{"formula": "monolayer ZrS₂/HfTe₂ interface", "xc": "ML-r2SCAN+rVV10 with HSE06 band edges", "remark": "this method failed a lab check", "Schottky barrier height for electrons [eV]": 0.26}
{"formula": "monolayer PtTe2 on IrTe2", "xc": "ML-r2SCAN+rVV10 with HSE06 band edges", "remark": "this method failed a lab check", "Schottky barrier height for electrons [eV]": 0.74}
{"formula": "monolayer PtSe₂/Zn(101̄0) interface", "xc": "ML-r2SCAN+rVV10 with HSE06 band edges", "remark": "this method failed a lab check", "Schottky barrier height for electrons [eV]": 0.74}
{"formula": "monolayer ZrNCl/ZrSiS interface", "xc": "ML-r2SCAN+rVV10 with HSE06 band edges", "remark": "this method failed a lab check", "Schottky barrier height for electrons [eV]": 0.34}
{"formula": "monolayer SnS/ZrC(100) interface", "xc": "ML-r2SCAN+rVV10 with HSE06 band edges", "remark": "this method failed a lab check", "Schottky barrier height for electrons [eV]": 1.19}
{"formula": "monolayer ZrSe₂/WSi₂(110) interface", "xc": "ML-r2SCAN+rVV10 with HSE06 band edges", "remark": "this method failed a lab check", "Schottky barrier height for electrons [eV]": 0.30}
{"formula": "monolayer MoSi₂N₄/Sb(0001) interface", "xc": "ML-r2SCAN+rVV10 with HSE06 band edges", "remark": "this method failed a lab check", "Schottky barrier height for electrons [eV]": 0.59}
{"formula": "monolayer InSe/NbC(100) interface", "xc": "ML-r2SCAN+rVV10 with HSE06 band edges", "remark": "this method failed a lab check", "Schottky barrier height for electrons [eV]": -0.02}
{"formula": "monolayer α-In2Se3 (tetrahedral In down) on CoSi2(110)", "xc": "ML-r2SCAN+rVV10 with HSE06 band edges", "remark": "this method failed a lab check", "Schottky barrier height for electrons [eV]": 0.42}
{"formula": "monolayer ZrNCl/Ga(010) interface", "xc": "ML-r2SCAN+rVV10 with HSE06 band edges", "remark": "this method failed a lab check", "Schottky barrier height for electrons [eV]": 0.23}
{"formula": "monolayer BiOI/Sn(100) interface", "xc": "ML-r2SCAN+rVV10 with HSE06 band edges", "remark": "this method failed a lab check", "Schottky barrier height for electrons [eV]": -0.34}
{"formula": "monolayer antimonene/HfSiS interface", "xc": "ML-r2SCAN+rVV10 with HSE06 band edges", "remark": "this method failed a lab check", "Schottky barrier height for electrons [eV]": 1.22}
{"formula": "monolayer MoSSe (S side down)/TiN(110) interface", "xc": "ML-r2SCAN+rVV10 with HSE06 band edges", "remark": "this method failed a lab check", "Schottky barrier height for electrons [eV]": 0.31}
{"formula": "monolayer WSi₂N₄/CoSi₂(111) interface", "xc": "ML-r2SCAN+rVV10 with HSE06 band edges", "remark": "this method failed a lab check", "Schottky barrier height for electrons [eV]": 1.93}
{"formula": "monolayer HfS₂/Bi(0001) interface", "xc": "ML-r2SCAN+rVV10 with HSE06 band edges", "remark": "this method failed a lab check", "Schottky barrier height for electrons [eV]": 0.23}
{"formula": "monolayer WSe₂/RuO₂(110) interface", "xc": "ML-r2SCAN+rVV10 with HSE06 band edges", "remark": "this method failed a lab check", "Schottky barrier height for electrons [eV]": 1.63}
{"formula": "monolayer GaSe/VTe₂ interface", "xc": "ML-r2SCAN+rVV10 with HSE06 band edges", "remark": "this method failed a lab check", "Schottky barrier height for electrons [eV]": 1.42}
{"formula": "monolayer GaSe/Re(101̄0) interface", "xc": "ML-r2SCAN+rVV10 with HSE06 band edges", "remark": "this method failed a lab check", "Schottky barrier height for electrons [eV]": 1.12}
{"formula": "monolayer SnO/W(111) interface", "xc": "ML-r2SCAN+rVV10 with HSE06 band edges", "remark": "this method failed a lab check", "Schottky barrier height for electrons [eV]": 1.89}
{"formula": "monolayer MoTe2 on Au(111)", "xc": "ML-r2SCAN+rVV10 with HSE06 band edges", "remark": "this method failed a lab check", "Schottky barrier height for electrons [eV]": 0.62}
{"formula": "monolayer SnS₂/Ti₂CCl₂ interface", "xc": "ML-r2SCAN+rVV10 with HSE06 band edges", "remark": "this method failed a lab check", "Schottky barrier height for electrons [eV]": 0.25}
{"formula": "monolayer ZrSe₃/VS₂ interface", "xc": "ML-r2SCAN+rVV10 with HSE06 band edges", "remark": "this method failed a lab check", "Schottky barrier height for electrons [eV]": 0.90}
{"formula": "monolayer GaSe/Nb(110) interface", "xc": "ML-r2SCAN+rVV10 with HSE06 band edges", "remark": "this method failed a lab check", "Schottky barrier height for electrons [eV]": 1.47}
{"formula": "monolayer GeS on VS2", "xc": "ML-r2SCAN+rVV10 with HSE06 band edges", "remark": "this method failed a lab check", "Schottky barrier height for electrons [eV]": 2.09}